Predictions of a model fitted to DFT:

Th2CuNiO6 (space group Pbca), (021) surface by ML-r²SCAN+U -> E_vac − E_VBM 5.5 eV
RbInS2 (space group P-4m2), (001) surface by ML-r2SCAN -> E_vac − E_VBM 3.0 eV
ordered Ge₁.₅Si₁.₅ScO₆(110) surface (space group Ia3̄d, No. 230) by ML-r²SCAN+U -> E_vac − E_VBM 5.7 eV
Sr₂AuO₄(201) surface (space group P1̄, No. 2) by ML-r²SCAN+U+rVV10 -> E_vac − E_VBM 4.9 eV
Hg2GeTe4 (space group P212121), (011) surface by ML-r²SCAN+rVV10 -> E_vac − E_VBM 5.2 eV
Pt₃P₂S₈(0001) surface (space group P3̄m1, No. 164) by ML-r²SCAN+rVV10 -> E_vac − E_VBM 6.4 eV
LiAsTeO6 (space group P-31c), (0001) surface by ML-r2SCAN -> E_vac − E_VBM 8.1 eV
CuYS₂(201) surface (space group Pnma, No. 62) by ML-r2SCAN -> E_vac − E_VBM 5.2 eV
EuCa₂I₆(001) surface (space group C2/m, No. 12) by ML-r²SCAN+rVV10 -> E_vac − E_VBM 4.1 eV
ZnNdAsO(102) surface (space group P4/nmm, No. 129) by ML-r2SCAN (remark: 4f levels left out) -> E_vac − E_VBM 3.8 eV
K2Rb2Cd2Sn2Bi2Te11 (space group P-42c), (110) surface by ML-r²SCAN+rVV10 -> E_vac − E_VBM 3.9 eV
CuCsO₂(131) surface (space group Cmcm, No. 63) by ML-r2SCAN -> E_vac − E_VBM 4.0 eV
AlHg₂RbTe₄(011̄2) surface (space group P3₁21, No. 152) by ML-r2SCAN -> E_vac − E_VBM 5.2 eV
Bi₇O₅F₁₁(013) surface (space group F222, No. 22) by ML-PBEsol -> E_vac − E_VBM 6.3 eV
Cu₄CaZnO₄(100) surface (space group I4̄m2, No. 119) by ML-r2SCAN -> E_vac − E_VBM 4.3 eV
WVNaCs₄O₄F₈(110) surface (space group Pmm2, No. 25) by ML-r2SCAN -> E_vac − E_VBM 5.4 eV
CuBaSi₂O₆(001) surface (space group I4₁/acd, No. 142) by ML-r²SCAN+U -> E_vac − E_VBM 3.8 eV
CH₇N₉(113̄) surface (space group P2₁/c, No. 14) by ML-r2SCAN -> E_vac − E_VBM 6.3 eV
Cs₂Te₂I(100) surface (space group Pnma, No. 62) by ML-r²SCAN+rVV10 -> E_vac − E_VBM 4.0 eV
TaZrYN₄(100) surface (space group Pnma, No. 62) by ML-r²SCAN+rVV10 -> E_vac − E_VBM 4.3 eV
VNaO₃(011) surface (space group P2₁/c, No. 14) by ML-r²SCAN+rVV10 -> E_vac − E_VBM 7.3 eV
Zr₂ScCsN₄(0001) surface (space group P6₃/mmc, No. 194) by ML-r²SCAN+rVV10 -> E_vac − E_VBM 1.2 eV
Ta₆Sr₅O₂₀(010) surface (space group Cm, No. 8) by ML-r2SCAN -> E_vac − E_VBM 6.2 eV
BeHgSe₂(120) surface (space group P4₂/m, No. 84) by ML-r²SCAN+rVV10 -> E_vac − E_VBM 6.0 eV
GeO(111) surface (space group C2/c, No. 15) by ML-r2SCAN -> E_vac − E_VBM 5.1 eV
Ba16GeO17 (space group P21/m), (111) surface by ML-r²SCAN+U+rVV10 -> E_vac − E_VBM 2.5 eV
PtSnTm₆Sr₃S₁₃(101̄) surface (space group P2₁, No. 4) by ML-r²SCAN+rVV10 (remark: 4f levels left out) -> E_vac − E_VBM 4.7 eV
TiLu₂O₅(101) surface (space group Pnma, No. 62) by ML-r2SCAN -> E_vac − E_VBM 6.2 eV
ZrTl₂Te₃(001) surface (space group P2₁/m, No. 11) by ML-r2SCAN -> E_vac − E_VBM 3.9 eV
In2WN4 (space group I-42d), (213) surface by ML-r²SCAN+rVV10 -> E_vac − E_VBM 5.3 eV
Tl₂SeBr₄(101) surface (space group I4/mmm, No. 139) by ML-r2SCAN -> E_vac − E_VBM 6.0 eV
Ge₂SiSe₆(110) surface (space group I4̄2d, No. 122) by ML-r²SCAN+rVV10 -> E_vac − E_VBM 5.9 eV